Machine-learning estimates, not calculations

compound & method & remark & work of separation [J/m²] \\
\hline
P63/mcm Zr5Ge3(10-10) on Pm-3m LaSn3(110) & ML-r2SCAN+rVV10 & - & 2.56 \\
monoclinic MoTe2(001) covered by hexagonal Mg(0001) & ML-r2SCAN+rVV10 & - & 0.6 \\
orthorhombic AlInN2(010) [wurtzite (10-10)] covered by cubic ScRh3(110) & ML-r2SCAN+rVV10 & this method failed a lab check: work of separation & 3.07 \\
cubic TiC(100) covered by cubic YMg(110) & ML-r2SCAN+rVV10 & - & 2.4 \\
Fddd RuGa2(001) on F-43m ZnSe(111)A & ML-r2SCAN+rVV10 & - & 1.05 \\
cubic GaN(110) covered by hexagonal AlB2(10-12) & ML-r2SCAN+rVV10 & this method failed a lab check: work of separation & 2.13 \\
I4/mmm OsAl2(001) on P212121 Ag2SiO3(001) & ML-r2SCAN+rVV10 & - & 2.79 \\
Bi(0001) coating on NaF(110) (rock salt type) & ML-r2SCAN+rVV10 & this method failed a lab check: a work of adhesion's change between two substrates & 0.21 \\